Machine-learning estimates, not calculations

cubic TlCl (110)/cubic YNiBi (110) junction by estimated r²SCAN+rVV10 -> work of separation (WoS) 1.08 J m⁻²
cubic LuRh2 (111)/rhombohedral InSe (0001) junction by estimated r²SCAN+rVV10 (remark: this method failed a lab check: work of separation) -> work of separation (WoS) 1.7 J m⁻²
cubic Li2Te (110)/cubic ZnS (110) junction by estimated r²SCAN+rVV10 -> work of separation (WoS) 0.42 J m⁻²
tetragonal Y2BiO2 (001)/orthorhombic PtGeSe (010) junction by estimated r²SCAN+rVV10 (remark: this method failed a lab check: work of separation) -> work of separation (WoS) 2.56 J m⁻²
hexagonal Os (0001)/cubic YPtSb (100) junction by estimated r²SCAN+rVV10 (remark: this method failed a lab check: work of separation) -> work of separation (WoS) 2.6 J m⁻²
cubic TbMg (100)/tetragonal Ba2PbO4 (001) junction by estimated r²SCAN+rVV10 (remark: this method failed a lab check: work of separation) -> work of separation (WoS) 3.81 J m⁻²
tetragonal GeO2 (101)/orthorhombic GeS (100) junction by estimated r²SCAN+rVV10 -> work of separation (WoS) 0.35 J m⁻²
hexagonal SrIn2P2 (0001)/tetragonal Ba2HfS4 (001) junction by estimated r²SCAN+rVV10 -> work of separation (WoS) 0.87 J m⁻²
film of Cu3Au (111) on TiN (110) by estimated r²SCAN+rVV10 (remark: this method has passed no lab check, and failed one on pairs that react) -> interfacial cleavage energy 2.57 J m⁻²
Pm-3m YPd3(100) on F-43m YNiSb(100) by estimated r²SCAN+rVV10 (remark: this method failed a lab check: work of separation) -> work of separation (WoS) 2.84 J m⁻²
cubic YH2 (111)/cubic Rb2S (111) junction by estimated r²SCAN+rVV10 (remark: this method failed a lab check: work of separation) -> work of separation (WoS) 0.25 J m⁻²
cubic LaSn3 (110)/W (100) (Im-3m) junction by estimated r²SCAN+rVV10 -> work of separation (WoS) 3.3 J m⁻²
Pnnm NiSb2(010) on P4/mmm MnPd(110) by estimated r²SCAN+rVV10 -> work of separation (WoS) 2.11 J m⁻²
cubic FeRh (100)/cubic CaS (100) junction by estimated r²SCAN+rVV10 (remark: this method failed a lab check: work of separation) -> work of separation (WoS) 1.28 J m⁻²
film of Zn (0001) on NaCl (110) by estimated r²SCAN+rVV10 (remark: this method failed a lab check: a work of adhesion's change between two substrates) -> interfacial cleavage energy 0.4 J m⁻²
TaN (10-10) (P-6m2)/trigonal CaZn2P2 (0001) junction by estimated r²SCAN+rVV10 (remark: this method failed a lab check: work of separation) -> work of separation (WoS) 0.66 J m⁻²
orthorhombic AuSn4 (010)/cubic AuZn (110) junction by estimated r²SCAN+rVV10 -> work of separation (WoS) 1.27 J m⁻²
tetragonal Dy2O2Te (103)/cubic InAs (110) junction by estimated r²SCAN+rVV10 -> work of separation (WoS) 0.58 J m⁻²
monoclinic Pd7Se2 (001)/cubic KMgH3 (100) junction by estimated r²SCAN+rVV10 (remark: this method failed a lab check: work of separation) -> work of separation (WoS) 1.37 J m⁻²
trigonal Ge2As2Te5 (0001)/cubic MnS (100) junction by estimated r²SCAN+rVV10 -> work of separation (WoS) 0.43 J m⁻²
cubic Li (110)/tetragonal BaCu2O2 (100) junction by estimated r²SCAN+rVV10 (remark: this method failed a lab check: work of separation) -> work of separation (WoS) 1.4 J m⁻²
InSe (0001) (P63/mmc)/tetragonal BaTe2 (112) junction by estimated r²SCAN+rVV10 -> work of separation (WoS) 0.31 J m⁻²
P4/mbm Nb3Si2(100) on I41/a BaWO4(101) by estimated r²SCAN+rVV10 (remark: this method failed a lab check: work of separation) -> work of separation (WoS) 1.3 J m⁻²
Fm-3m GeTe(111) on F-43m GaSb(111)A by estimated r²SCAN+rVV10 -> work of separation (WoS) 0.79 J m⁻²